# ML estimates for materials that may not exist (not simulated directly)

ML-r²SCAN run on Ta₂NbSe₂S₄ [Cmcm] finished: unscreened plasma frequency = 1.81 eV
ML-r²SCAN run on Ni2AlGe3 [P-4m2] finished: α_V/3 at room temperature = 12.0 ×10⁻⁶ K⁻¹
ML-r²SCAN run on distrontium germanide [Pnma] finished: optical dielectric constant calculated with r2SCAN = 12.4
ML-r2SCAN+rVV10 run on KLiAgSbS4 [P-421m], (101) surface finished: surface energy per unit area = 0.41 J/m^2